ML-r²SCAN+rVV10 with HSE06 band edges gives monolayer TiS3 on TaSe2 (remark: this method failed a lab check) an electron barrier of 0.8 eV.
ML-r²SCAN+rVV10 with HSE06 band edges gives ML BiOCl contacted by Sn(101) (remark: this method failed a lab check) an electron barrier of -0.2 eV.
ML-r²SCAN+rVV10 with HSE06 band edges predicts that ML PtTe2 contacted by Cd(10-10) (remark: this method failed a lab check) has an electron barrier of 0.7 eV.
ML-r²SCAN+rVV10 with HSE06 band edges gives monolayer SnO on Pd(100) (remark: this method failed a lab check) an electron barrier of 2.1 eV.
ML-r²SCAN+rVV10 with HSE06 band edges predicts that ML PbI2 contacted by Zn(10-10) (remark: this method failed a lab check) has an electron barrier of 0.0 eV.
ML-r²SCAN+rVV10 with HSE06 band edges predicts that monolayer InSe on Bi(0001) (remark: this method failed a lab check) has an electron barrier of 0.3 eV.
ML-r²SCAN+rVV10 with HSE06 band edges gives ML PtS2 contacted by VTe2 (remark: this method failed a lab check) an electron barrier of 0.7 eV.
ML-r²SCAN+rVV10 with HSE06 band edges predicts that ML ZrSe2 contacted by Sb(01-12) (remark: this method failed a lab check) has an electron barrier of 0.2 eV.
ML-r²SCAN+rVV10 with HSE06 band edges gives ML PtTe2 contacted by VTe2 (remark: this method failed a lab check) an electron barrier of 0.8 eV.
ML-r²SCAN+rVV10 with HSE06 band edges gives monolayer MoS2 on NiTe2 (remark: this method failed a lab check) an electron barrier of 0.5 eV.
ML-r²SCAN+rVV10 with HSE06 band edges gives ML WSSe (Se side down) contacted by ZrC(100) (remark: this method failed a lab check) an electron barrier of 0.7 eV.
ML-r²SCAN+rVV10 with HSE06 band edges predicts that ML GeS contacted by Ni(100) (remark: this method failed a lab check) has an electron barrier of 0.9 eV.
ML-r²SCAN+rVV10 with HSE06 band edges gives ML WS2 contacted by As(01-12) (remark: this method failed a lab check) an electron barrier of 0.7 eV.
ML-r²SCAN+rVV10 with HSE06 band edges predicts that ML GaS contacted by Tl(10-10) (remark: this method failed a lab check) has an electron barrier of 0.4 eV.
ML-r²SCAN+rVV10 with HSE06 band edges gives monolayer Bi2Se3 on CoSi2(110) (remark: this method failed a lab check) an electron barrier of -0.6 eV.
ML-r²SCAN+rVV10 with HSE06 band edges predicts that monolayer ZrS3 on TiSe2 (remark: this method failed a lab check) has an electron barrier of 0.8 eV.